Estimates for ideal, clean interfaces

According to ML-estimated r2SCAN+rVV10, a film of Bi4Se3(0001) on Gd2BiO2(001) has a work of separation of 2.1 J/m².
At the ML-estimated r2SCAN+rVV10 level, a film of hexagonal NbN(10-10) on Ba3V2O8(0001) (remark: this method failed a lab check: work of separation) shows a work of separation of 0.48 J/m².
According to ML-estimated r2SCAN+rVV10, P4mm PbTiO3(100) on Pnnm OsSb2(010) has a work of separation of 0.57 J/m².
According to ML-estimated r2SCAN+rVV10, a film of Ag(110) on CaTi2O4(001) has a work of separation of 1.47 J/m².